Properties predicted by machine learning (not first-principles results).

With ML-DFT-r2SCAN, we obtain for Au$_{3}$B$_{2}$Lu in #191 an elastic stiffness constant C$_{13}$ of 113 GPa.

With ML-DFT-r2SCAN, we obtain for CuAuZnGa in P4/m an elastic stiffness constant C$_{13}$ of 101 GPa.

Calculations on Au$_{3}$Rh$_{2}$W$_{2}$ in #160 with ML-DFT-r2SCAN yield an elastic stiffness constant C$_{13}$ of 158 GPa.

With ML-DFT-r2SCAN, we obtain for Ag$_{3}$AlLa$_{4}$Mg$_{7}$Zn$_{8}$ in #115 an elastic stiffness constant C$_{13}$ of 48 GPa.

Calculations on CrPd$_{2}$W in #38 with ML-DFT-r2SCAN yield an elastic stiffness constant C$_{13}$ of 128 GPa.

Calculations on CuFeO$_{6}$Pb in #1 with ML-r²SCAN+U yield an elastic stiffness constant C$_{13}$ of 78 GPa.

With ML-DFT-r2SCAN, we obtain for Ag$_{2}$Ba$_{6}$Ni in #14 an elastic stiffness constant C$_{13}$ of 9 GPa.

With ML-DFT-r2SCAN, we obtain for Ca$_{2}$Nb$_{2}$O$_{7}$ in #63 an elastic stiffness constant C$_{13}$ of 91 GPa.